# Surrogate-model predictions

ML-r²SCAN run on CaEr2S4 (space group Pnma) finished: mdh* = 1.15 m₀
ML-r²SCAN run on Cs₃La(AsO₄)₂ (space group P-3m1, no. 164) finished: mdh* = 14.7 m₀
ML-r²SCAN+rVV10 run on MoWS4O16 (space group Ibam) finished: mdh* = 11.2 m₀
ML-r²SCAN+rVV10 run on InSi₃N₂H₆S (space group P-1, no. 2) finished: mdh* = 3.60 m₀
ML-r²SCAN+rVV10 run on C9H19O4PSi (space group P21) finished: mdh* = 11.0 m₀
ML-r²SCAN run on Cs2LaGdO4 (space group P-3m1) finished: mdh* = 7.6 m₀
ML-r²SCAN+rVV10 run on Cs₂Li₂SnS₄ (space group P4₂/mcm, no. 132) finished: mdh* = 2.58 m₀
ML-r²SCAN run on Sr₄Ce₄Zr₃O₁₈ (space group Pmm2, no. 25) finished: mdh* = 4.6 m₀
ML-r²SCAN+rVV10 run on Cs₃Ba₂PaS₆ (space group P2₁, no. 4) finished: mdh* = 5.4 m₀
ML-r²SCAN+rVV10 run on C₁₄H₂₄N₂O₁₆Se₂ (space group P-1, no. 2) finished: mdh* = 10.0 m₀
ML-r²SCAN run on MgZn₂O₃ (space group Cmc2₁, no. 36) finished: mdh* = 4.0 m₀
ML-r²SCAN run on Na₃ScF₆ (space group R3, no. 146) finished: mdh* = 35.0 m₀